Surrogate-model predictions

Cmc21 MoP2(021) on a Cmmm Ta5B6(010) substrate was studied in ML-r2SCAN+rVV10, where its interfacial work of separation equals 3.93 J/m².
Within ML-r2SCAN+rVV10, Immm LiC(011) on a Fdd2 Ag2O3(010) substrate is found to have an interfacial work of separation of 1.92 J/m².
R-3m Bi3Se4(0001) on a Fm-3m Mg2Si(111) substrate was studied in ML-r2SCAN+rVV10 (remark: this method failed a lab check: work of separation), where its interfacial work of separation equals 0.73 J/m².
Pm-3n Mo3Ge(100) on a Pnma Ni2Si(001) substrate was studied in ML-r2SCAN+rVV10, where its interfacial work of separation equals 4.58 J/m².
Fddd TiGe2(111) on a P63/mmc Mg(10-10) substrate was studied in ML-r2SCAN+rVV10, where its interfacial work of separation equals 1.58 J/m².
I4/mmm MoSi2(110) on Fm-3m NiSi2(111) was studied in ML-r2SCAN+rVV10, where its interfacial work of separation equals 2.42 J/m².
Within ML-r2SCAN+rVV10, Pm-3m ThRh3(111) on I4/mmm In(001) is found to have an interfacial work of separation of 2.87 J/m².
Within ML-r2SCAN+rVV10, I4/m Ti4O5(100) on a P-6m2 MoP(10-10) substrate is found to have an interfacial work of separation of 2.69 J/m².
Within ML-r2SCAN+rVV10, Pm-3m HoTl(100) on an I41/amd YSi2(001) substrate is found to have an interfacial work of separation of 2.58 J/m².
Within ML-r2SCAN+rVV10, Pm-3m ScPt(111) on a Fd-3m NdMg2(111) substrate is found to have an interfacial work of separation of 2.7 J/m².
Within ML-r2SCAN+rVV10, P6422 TaSi2(0001) on a P63/mcm Sc5Si3(0001) substrate is found to have an interfacial work of separation of 3.19 J/m².
Within ML-r2SCAN+rVV10, the Nb(110)–Bi2O3(010) interface (remark: this method failed a lab check: a work of adhesion's change between two substrates) is found to have an interfacial work of separation of 2.14 J/m².
R-3m Pt3Te4(0001) on a Fm-3m HfO2(110) substrate was studied in ML-r2SCAN+rVV10 (remark: this method failed a lab check: work of separation), where its interfacial work of separation equals 0.62 J/m².
Pnma Fe3C(110) on Pm-3m ZrRu(111) was studied in ML-r2SCAN+rVV10, where its interfacial work of separation equals 4.54 J/m².
Cmcm Y3Ge4(001) on an Im-3m W(100) substrate was studied in ML-r2SCAN+rVV10, where its interfacial work of separation equals 3.46 J/m².
Within ML-r2SCAN+rVV10, Fm-3m Al(110) on a Fd-3m ZnAl2O4(100) substrate (remark: this method failed a lab check: work of separation) is found to have an interfacial work of separation of 2.31 J/m².